CdGe2Br2Cl4 in R-3m, no. 166 | ML-r2SCAN+rVV10 | predicted band gap with spin-orbit coupling: 2.84 eV
TmAu2Si2 in C2/c, no. 15 | ML-r2SCAN meta-GGA (remark: 4f levels left out) | predicted band gap with spin-orbit coupling: 0.00 eV
SrTaF7 in P21/c, no. 14 | ML-r2SCAN meta-GGA | predicted band gap with spin-orbit coupling: 6.29 eV
La3RuZn2 in I4/m, no. 87 | ML-r2SCAN meta-GGA | predicted band gap with spin-orbit coupling: 0.00 eV